formula	space group	method	intensity reflection coefficient at 650 nm [%]
Rh$_4$Ag$_3$Ca	P4/mmm	ML-r²SCAN	65.4
Sc2OsSi2	P4/mbm	ML-r²SCAN	44.0
La$_5$AuAs$_4$	R-3m	ML-r²SCAN	32.0
Mg$_3$RhAg$_2$	P4/mmm	ML-r²SCAN	75.5